Estimated by a model fitted to DFT

dicobalt boride (101) [I4/mcm]/tantalum nitride (10-11) [P-6m2] interface
functional: estimated r2SCAN+rVV10
ideal work of separation: 4.5 J/m²

I4/mcm Zr2Ni(110) on Cmcm BaPd(010)
functional: estimated r2SCAN+rVV10
ideal work of separation: 1.67 J/m²

R-3m Y2C(10-14) on Pm-3m NiAl(110)
functional: estimated r2SCAN+rVV10
ideal work of separation: 2.24 J/m²

ruthenium aluminide (110)/N-ended Ti3AlN(111) stack
functional: estimated r2SCAN+rVV10
remark: this method has passed no lab check, and failed one on pairs that react
ideal work of separation: 3.77 J/m²

niobium diselenide (0001) [P63/mmc]/indium nitride (0001)A [P63mc] interface
functional: estimated r2SCAN+rVV10
remark: this method failed a lab check: work of separation
ideal work of separation: 1.29 J/m²

Sb2Te(0001) [P-3m1]/niobium(100) [Im-3m] interface
functional: estimated r2SCAN+rVV10
ideal work of separation: 2.82 J/m²

LaGa2(10-12) [P6/mmm]/molybdenum monocarbide (10-10) [P-6m2] interface
functional: estimated r2SCAN+rVV10
ideal work of separation: 2.73 J/m²

Nb3B4(001) [Immm]/HoTl(110) [Pm-3m] interface
functional: estimated r2SCAN+rVV10
ideal work of separation: 3.42 J/m²

Fm-3m NbN(100) on I41md NbP(103)
functional: estimated r2SCAN+rVV10
ideal work of separation: 2.08 J/m²

nickel nitride (0001) [P6322]/potassium lutetium sulfide (0001) [R-3m] interface
functional: estimated r2SCAN+rVV10
remark: this method failed a lab check: work of separation
ideal work of separation: 0.64 J/m²

ScPtSb(110) [F-43m]/potassium chloride (110) [Fm-3m] interface
functional: estimated r2SCAN+rVV10
ideal work of separation: 0.78 J/m²

aluminum carbide (0001) [R-3m]/lithium sulfide (111) [Fm-3m] interface
functional: estimated r2SCAN+rVV10
ideal work of separation: 0.45 J/m²

dihafnium silicide (211) [I4/mcm]/RbLuSe2(0001) [R-3m] interface
functional: estimated r2SCAN+rVV10
remark: this method failed a lab check: work of separation
ideal work of separation: 0.32 J/m²

lanthanum(0001) [P63/mmc]/platinum(100) [Fm-3m] interface
functional: estimated r2SCAN+rVV10
ideal work of separation: 4.86 J/m²

Ta2Se(001) [P4/nmm]/magnesium indium sulfide (100) [Fd-3m] interface
functional: estimated r2SCAN+rVV10
remark: this method failed a lab check: work of separation
ideal work of separation: 0.33 J/m²

PdCoO2(0001) [R-3m]/RuGa2(001) [Fddd] interface
functional: estimated r2SCAN+rVV10
remark: this method failed a lab check: work of separation
ideal work of separation: 5.11 J/m²